formula	symmetry	theory	effective hole mass [mₑ]
NiIn$_{2}$Te$_{3}$S	P1	ML-DFT-r2SCAN	0.87
SrPtTeO$_{6}$	P$\bar{3}$1c	ML-DFT-r2SCAN	5.2
BaSrBiNO$_{6}$	P$\bar{1}$	ML-DFT-r2SCAN	1.32
LuNbO$_{4}$ (lutetium niobium oxide)	I4$_{1}$/a	ML-DFT-r2SCAN	2.65
Ra$_{2}$Cu(PO$_{4}$)$_{2}$	C2/m	ML-DFT-r2SCAN	9.8
SrSiH$_{6}$	R$\bar{3}$m	ML-DFT-r2SCAN	0.80
Al$_{6}$ON$_{5}$Cl	Cc	ML-r2SCAN+rVV10	2.73
Fr2GeF4	Cmcm	ML-DFT-r2SCAN	1.25
Ra$_{3}$CaV$_{2}$O$_{9}$ (radium calcium vanadium oxide)	P$\bar{3}$	ML-DFT-r2SCAN	5.0
BaCd$_{2}$MgSi$_{2}$O$_{8}$	P$\bar{3}$	ML-DFT-r2SCAN	4.3
Co$_{2}$MgO$_{4}$ (cobalt magnesium oxide)	I4$_{1}$/a	ML-DFT-r2SCAN	5.5
BaAl$_{2}$SiS$_{6}$	P1	ML-DFT-r2SCAN	2.44
BaPt(BO$_{3}$)$_{2}$	P$\bar{1}$	ML-DFT-r2SCAN	2.96
GaCr3O9	P-6m2	ML-r2SCAN+U	10.2
BaYNaTe$_{3}$ (barium yttrium sodium telluride)	P2$_{1}$	ML-r2SCAN+rVV10	0.64
SrMgTe$_{2}$ (strontium magnesium telluride)	I4/mcm	ML-DFT-r2SCAN	0.60